Output of a DFT surrogate for possibly hypothetical materials:

Calculations on NaTiO5As in Pnma, no. 62 with ML-DFT-r2SCAN yield an average volume per atom of 12 A^3/atom. With an ML model of an independent-particle absorption spectrum (r²SCAN+rVV10, shifted to HSE06's gap), we obtain for CuSbTe3 in P21/c a birefringence at 589 nm of 0.8.